ML-r2SCAN+rVV10 predicts that a-Sb26Ga24Te50 (remark: a learned potential made the glass) has a density (d) of 5.62 g/cm^3.
ML-r2SCAN predicts that amorphous Fe88P8Co4 (remark: a learned potential made the glass) has a density (d) of 7.46 g/cm^3.
ML-r2SCAN+rVV10 gives amorphous 60.8TiO2-28.7HfO2-10.5In2O3 (mol%) (remark: a learned potential made the glass) a density (d) of 6.07 g/cm^3.
ML-r2SCAN+rVV10 predicts that amorphous 39TiO2-31HfO2-30ZrO2 (mol%) (remark: a learned potential made the glass) has a density (d) of 6.22 g/cm^3.
ML-r2SCAN+rVV10 gives a-W0.73Al0.27O1.139N0.97 (remark: a learned potential made the glass) a density (d) of 7.20 g/cm^3.
ML-r2SCAN+rVV10 predicts that amorphous Si62B25Zr13 oxynitride with 47% N (remark: a learned potential made the glass) has a density (d) of 2.94 g/cm^3.
ML-r2SCAN+rVV10 gives a-Sb26Ge14Se56S4 (remark: a learned potential made the glass) a density (d) of 4.75 g/cm^3.
ML-r2SCAN+rVV10 predicts that a-Al0.55Zr0.31Si0.14O0.593N0.755 (remark: a learned potential made the glass) has a density (d) of 4.02 g/cm^3.